Task: estimate the ML-r2SCAN+rVV10 result for Y5Ge2Te2 in Cmce.
Answer: estimated E$_{gap}$ 0.0 eV

Task: estimate the ML-r2SCAN result for SrLaPd6 in P4/mmm.
Answer: shear modulus G 37 GPa

Task: estimate the ML-r2SCAN with HSE06 band edges result for a P interstitial in Ge$_3$P$_4$ in P$\bar{4}$3m (at the allowed chemical potentials that minimize its formation energy) (remark: further charges may be stable).
Answer: defect formation energy at mid-gap 2.4 eV

Task: estimate the ML-r2SCAN result for Ag$_2$RhSr$_6$ in P2$_1$/c.
Answer: formation energy -0.2 eV atom⁻¹

Q: What does ML-DD-RSH-CAM give for a Sb-for-O substitution in β-tungsten(VI) oxide in Pbcn (remark: further charges may be stable)?
A: The (+1/0) level relative to the valence band maximum is 3.5 eV.

Task: estimate the ML-r2SCAN result for largely disordered LuW on amorphous HfO2 (remark: a learned potential made the glass; this method failed a lab check).
Answer: effective workfunction Φ$_{eff}$ 3.4 eV

Q: What does ML-r2SCAN give for H$_8$KLaRa$_2$ in I$\bar{4}$m2?
A: The formation energy is -0.5 eV atom⁻¹.

Task: estimate the ML-r2SCAN result for the AlMo$_2$Si$_2$ (100) surface in P4/mbm.
Answer: work function 4.4 eV